## amorphous S38Mg28Al25Sr9 oxide
an ML model of a learned potential results
mass per unit volume: 3.04 g/cm3

## amorphous As67Al27La6 oxynitride with 16% N
an ML model of a learned potential results
mass per unit volume: 3.91 g/cm3

## melt-quenched amorphous GaGeSeS (atomic ratio Ga:Ge:Se:S = 43:8:43:6)
an ML model of a learned potential results
mass per unit volume: 4.53 g/cm3

## melt-quenched amorphous AlGeAsTeSe (atomic ratio Al:Ge:As:Te:Se = 9:16:28:42:5)
an ML model of a learned potential results
mass per unit volume: 4.96 g/cm3

## melt-quenched amorphous SiSbTeSe (atomic ratio Si:Sb:Te:Se = 8:38:26:28)
an ML model of a learned potential results
mass per unit volume: 5.17 g/cm3

## melt-quenched amorphous GeSiSeS (atomic ratio Ge:Si:Se:S = 14:24:27:35)
an ML model of a learned potential results
mass per unit volume: 2.69 g/cm3

## melt-quenched amorphous La–Si–Y–O–N (21.5 at.% La, 16.8 at.% Si, 1.6 at.% Y, 43.9 at.% O and 16.2 at.% N)
an ML model of a learned potential results
mass per unit volume: 5.06 g/cm3

## amorphous Si61Al19Sr15Mg5 oxide
an ML model of a learned potential results
mass per unit volume: 2.72 g/cm3

## melt-quenched amorphous Si–La–Ti–O (23.5 at.% Si, 10.5 at.% La, 1.1 at.% Ti and 64.9 at.% O)
an ML model of a learned potential results
mass per unit volume: 3.56 g/cm3

## melt-quenched amorphous GeS (atomic ratio Ge:S = 34:66)
an ML model of a learned potential results
mass per unit volume: 2.51 g/cm3

## amorphous Ge40As31S29
an ML model of a learned potential results
mass per unit volume: 4.12 g/cm3

## melt-quenched amorphous GeAsTe (atomic ratio Ge:As:Te = 18:35:47)
an ML model of a learned potential results
mass per unit volume: 5.13 g/cm3